Estimates from a network trained on simulations for known or invented materials (not calculations)

[ML-DFT (r2SCAN)] Na₆Sr₁₄Zr₃Se₆S₁₇ in C2/m, No. 12: 66 component of the elastic stiffness tensor in Voigt notation = 27.9 GPa
[ML-r2SCAN with HSE06 band edges] BaSr₂O₃ in Immm, No. 71, Li incorporated on the Sr sublattice, at the chemical potential limit most favorable to the defect (remark: further charges may be stable): ΔE_f(q = 0) with the Fermi energy at the VBM = 1.68 eV
[ML-DFT (r2SCAN)] Y2Ni3PdGe4 in P-4m2: cell volume per atom = 16.3 Å^3/atom
[ML-DFT (r2SCAN)] Mg₄ZnCu₂Ag₃Au₆ in Pm, No. 6: solar absorptivity of the opaque material = 18.5 %
[ML-DFT (r2SCAN)] SrPt2Ga5 in Immm: bare Drude plasma energy = 5.03 eV
[ML-DFT (r2SCAN)] Nb5Zn16Pt24 in Pmm2: modulus of elasticity = 194 GPa
[ML-r2SCAN+rVV10 shifted to the HSE06 gap] Lu2S3 in R-3m: n(0) = 2.37
[ML-DFT (r2SCAN)] Rb₂Cu₂ZrS₄ in P4₂/mcm, No. 132: Debye velocity = 2.53 km/s
[ML-r2SCAN+rVV10] Zr₃InBi₃TeSe₉ in Immm, No. 71: total magnetic moment per atom = 0.000 μ_B/atom
[ML-DFT (r2SCAN)] Zn₂FeYO₅ in P2, No. 3: energy offset between the first and second valence bands = 0.009 eV
[ML-DFT (r2SCAN)] Fe₄AgAuSe₂ in P1, No. 1: volumetric mass density = 8.44 g/cm^3
[ML-r2SCAN+rVV10] WPtS₄ in C2, No. 5, at 300 kelvin: median mean free path of heat-carrying phonons = 105 nm